ML estimates for known or invented materials:

[ML-DFT-HSE06] Pt₄YB₁₈C [P2/m]: estimated band gap E_g = 0.0 eV